Machine-learning estimates, not calculations

At the surrogate DFT-HSE06 level, the I_O–Te_O center in monoclinic HfO2 (space group P21/c) shows a binding energy Eb for I_O′ + Te_O^{×} → (I_O-Te_O)′ (positive = bound) of 1.07 eV.